Calculated results with some random noise added

formula, space group, case, functional, remark, result
HfO2, Pca21, "S migration by the vacancy mechanism, polar orthorhombic, on O's site, paired with a vacancy of O, charge +2", approximate DFT-HSE06, -, migration energy (Em) parallel to [0 0 1] 1.21 eV
SiC, F-43m, "Ta migration by the interstitial mechanism, 3C, charge +1", approximate DFT-r2SCAN, "r2SCAN's barrier changed by -0.30 eV from the smaller supercell to the larger, so it may not be converged in the cell's size; In r2SCAN, at the lowest form, the triplet lies only +0.33 eV from the closed shell before it relaxes, and it has a path only in the smaller cell", 3D migration energy barrier Em 1.62 eV